Values estimated by a neural network for materials that may not exist:

With ML-DFT (r2SCAN), we obtain for CuIn2Rh4Sr (R-3m, no. 166) an unscreened plasma energy (minimum over polarisation directions) of 2.6 eV.
Calculations on Ag6O2Se4Sr3 (P-1, no. 2) with ML-DFT (r2SCAN) yield a density of states effective mass for electrons of 0.20 m0.
With ML-r2SCAN+rVV10, we obtain for CuGd2O6Po (Pca21, no. 29) an energetic preference for ferromagnetism over the lowest-lying alternative ordering of -8 meV per magnetic atom.
Calculations on Cd3SiSrW3 (Imm2, no. 44) with ML-r2SCAN+rVV10 yield an electronic density of states at the Fermi level N(EF) of 0.43 per eV per atom.